ML estimates for materials that may not exist (not first-principles results)

When La5CaTe6 in C2/m is calculated with ML-r²SCAN+rVV10, the ε2 at 1.25 eV excluding the intraband (Drude) term is 2.33.
We ran ML-HSE06 with spin–orbit coupling on the InGaAs (18.75% In)/Si0.84375Ge0.0625Sn0.09375 interface, strained to Si (001) and found that its estimated energy gap of In0.1875Ga0.8125As is 0.82 eV.